Source of all values: a machine-learned model estimating the named method's output, not calculations or measurements. Some random noise has been added.

The ML-estimated r²SCAN prediction for the interface segregation energy (referenced to the dopant inside the semiconductor, negative if the best interface site attracts it) of the C interstitial placed at the RhSn₂-on-Si (100) interface (remark: an idealized interface) is about -2.26 eV.
ML-estimated HSE predicts the pairing energy (neutral defects, positive if bound) for a pair made of Sb-site Te and Sb-site P (Te_Sb–P_Sb) in zinc-blende gallium(III) antimonide to be 0.2 eV.
For the S_Ge–Br_Si pair in zincblende SiGe (ordered mixed crystal), the association energy (neutral pair from neutral constituents, > 0 is attractive) expected from ML-estimated HSE is about 2.6 eV.
For a single Sc adatom directly beside the Al adatom in MoTe₂ monolayer, we find the ML-estimated HSE pair binding energy (energy of the isolated neutral defects minus that of the neutral pair) to be about 2.48 eV.
For the E_bind (isolated defects minus complex) for neutral pair from neutral constituents for a bromine–calcium defect pair (BrGe–CaGe) in zinc-blende Si₀.₅Ge₀.₅ (ordered alloy phase), the ML-estimated HSE value is 1.63 eV.
